- orthorhombic RhPt2In2 in Pmmn, orthorhombic, (110) facet: an ML model of the study of adsorption in HSE06+D4 (starting from r²SCAN's structures) H* adsorption energy ΔE_ads (hybrid DFT, HSE06+D4) -0.8 eV
- Ba3Rh4 in P-3m1, (0001) surface: ML-RPBE DFT-RPBE adsorption energy E_ads of H -0.4 eV
- cubic TiOs in Pm-3m, cubic, (110) facet: an ML model of the study of adsorption in HSE06 (starting from r²SCAN's structures) CO adsorption energy (HSE06) -2.6 eV
- cubic Pt3Al in Pm-3m, cubic, (111) facet: an ML model of the study of adsorption in HSE06+D4 (starting from r²SCAN's structures) S* adsorption energy ΔE_ads (hybrid DFT, HSE06+D4) -1.7 eV
- monoclinic Rh3S4 in C2/m, monoclinic, (11-1) facet: an ML model of the study of adsorption in HSE06+D4 (starting from r²SCAN's structures) Cl* adsorption energy ΔE_ads (hybrid DFT, HSE06+D4) -0.3 eV
- cubic Co2MnSn in Fm-3m, cubic, (110) facet: ML-RPBE DFT-RPBE adsorption energy E_ads of H -0.8 eV
- trigonal PdZr3Te6 in P-31m, trigonal, (10-10) facet: ML-RPBE DFT-RPBE adsorption energy E_ads of H 0.0 eV
- rhombohedral Zr2MnRh3 in R-3m, rhombohedral, (0001) facet: ML-r²SCAN ΔE_ads(COOH) at the r²SCAN level -2.5 eV
- hexagonal ordered Hf0.25Zr0.75 in P6_3/mmc, hexagonal, (10-10) facet: an ML model of the study of adsorption in HSE06 (starting from r²SCAN's structures) DFT-HSE06 adsorption energy of atomic hydrogen -1.1 eV
- tetragonal Be9Cd3Ni4S16 in I4_1/amd, tetragonal, (001) facet: an ML model of the study of adsorption in HSE06+D4 (starting from r²SCAN+rVV10's structures) O* adsorption energy ΔE_ads (hybrid DFT, HSE06+D4) 1.9 eV
- orthorhombic Sc2Ni3P4 in Cmce, orthorhombic, (100) facet: an ML model of the study of adsorption in HSE06+D4 (starting from r²SCAN's structures) S* adsorption energy ΔE_ads (hybrid DFT, HSE06+D4) -1.9 eV
- orthorhombic Ba4Na6Zn3Si2B18 in Cmce, orthorhombic, (001) facet: ML-RPBE OH adsorption energy (RPBE) -1.2 eV
- cubic BaPtAl in P2_13, cubic, (410) facet: ML-RPBE DFT-RPBE adsorption energy E_ads of H -0.4 eV
- orthorhombic SbCrW2O8 in Cmmm, orthorhombic, (010) facet: an ML model of the study of adsorption in HSE06 (starting from r²SCAN's structures) DFT-HSE06 adsorption energy of atomic hydrogen 0.0 eV
- Cu3Mg2Si in P21/c, (100) surface: ML-r²SCAN adsorption energy E_ads of O at the r2SCAN level -1.2 eV
- BiTe in Fm-3m, (100) surface: an ML model of the study of adsorption in HSE06 (starting from r²SCAN's structures) DFT-HSE06 adsorption energy of atomic chlorine -0.3 eV